Estimates from a network trained on simulations for possibly hypothetical materials

Within ML-r²SCAN with HSE06 band edges, the N self-interstitial (N_i) in orthorhombic Zn4P6N12S (space group Fmm2) (remark: further charges may be stable) is found to have a transition level above valence band (0/-1) of 2.92 eV.